Estimates, from a fitted model

Columns: ML-estimated bulk modulus K [GPa]; ML-estimated heat of formation [eV per atom]
TiC5IN7 | 17.0 0.11
Ta0.9Al0.1C0.964 | 317 -0.69
HIr | 262 0.15
TiOsS | 192 -0.83
Li7Ca3Ag2Sb5 | 40.3 -0.79
HN3 | 9.3 0.43
Sn3Sb4.27Te2.73 | 37.1 -0.17
Al3Sc0.71Ti0.29 | 93 -0.44
AlCr2S | 105 -0.49
Pd4Te | 142 -0.24
Ca0.98Sr0.02CO3 | 70 -2.53
Li0.51La0.49TiO3 | 143 -3.36
GeZn2 | 71 -0.04
AsNCl2 | 9.9 -0.28
SrMn2Si2SO10 | 88 -2.62
TiN3 | 101 -0.55
CFFeO3 | 60 -1.76
K2Na2GeO4 | 46.8 -1.98
Ba0.8Sr0.2CaSn | 29.4 -0.73
SrVTeO5F | 60 -2.45
CsK3O2 | 27.9 -1.27
SmEuO3 | 143 -3.64
Ga6GeSe4 | 46.7 -0.56
Al3Sc0.5Ta0.5 | 106 -0.40
Ti6Co3Sb16Pd9 | 109 -0.51
La12Sc5In6Ir3 | 57 -0.57
MoRh2B2 | 277 -0.41
FePRu [P-62m, #189] | 219 -0.49
DyB2O4(OH) [P31, #144] | 128 -2.83
Nb2O2(S2O5)(SO3)2 | 20.0 -1.80
Na0.98Cs0.02YbS2 | 53 -1.98
Mg9Ta6N16 | 191 -1.33